formula, symmetry, functional, result
ZrSc2Br2, C2/m, ML-DFT (r2SCAN), states at the Fermi level 0.382 per eV per atom
La5Au4Zn, "P4/mmm, #123", ML-DFT (r2SCAN), width of hyperbolic range 0.000 eV
BaMnBrS4, "Fdd2, #43", ML-r2SCAN+rVV10, distance to the next valence band of its spin 0.013 eV
AuSc7Mo12O48, P1, ML-DFT (r2SCAN), log moment slope with log volume -0.09
SrMg2Te2S4F6, "P-1, #2", ML-r2SCAN shifted to the HSE06 gap + SOC, Abbe number 7.2
Ag6MgTe4, "I-42m, #121", ML-DFT (r2SCAN), lowest plasma frequency 0.45 eV
ScRh5As3, "Cmcm, #63", ML-DFT (r2SCAN), sunlight absorbed by an opaque piece 45.6 %
YRh5Si2, "Immm, #71", ML-DFT (r2SCAN), reflectance (633 nm) 60.1 %
LiGeBiTe3, "P3m1, #156", ML-r2SCAN shifted to the HSE06 gap + SOC, refractive index at long wavelengths 5.02
Sr2Pd6SnP, "R-3m, #166", ML-DFT (r2SCAN), interband ε2 (1 eV) 21.4
Pd3Pt2Cu6, "R-3m, #166", ML-DFT (r2SCAN), lowest plasma frequency 4.68 eV
SrMn3O(TaO4)3, "P21/m, #11", ML-r2SCAN+U shifted to the HSE06 gap, estimated onset above band gap 0.229 eV